# Approximate values from a learned model for known or invented materials

1. β-Al0.75In0.5Ga0.75O3/β-Al1.5In0.25Ga0.25O3 on β-In0.25Ga1.75O3(010): an ML model of a dielectric-dependent hybrid + SOC (remark: this method failed a lab check) valence-band offset (β-Al0.75In0.5Ga0.75O3 minus β-Al1.5In0.25Ga0.25O3) 0.20 eV
2. BaTiO3/PbHfO3 on LaInO3(001): an ML model of a dielectric-dependent hybrid + SOC (remark: this method failed a lab check) valence-band offset (BaTiO3 minus PbHfO3) -0.42 eV
3. Sr0.5Pb0.5Hf0.5Ge0.5O3/SrSnO3 on SrTiO3(001): an ML model of a dielectric-dependent hybrid + SOC (remark: this method failed a lab check) valence-band offset (Sr0.5Pb0.5Hf0.5Ge0.5O3 minus SrSnO3) 1.55 eV
4. SrSnO3/NaSbO3 heterojunction, (001) orientation, at the in-plane lattice constant of NaNbO3: an ML model of a dielectric-dependent hybrid + SOC (remark: this method failed a lab check) valence-band offset (SrSnO3 minus NaSbO3) 0.26 eV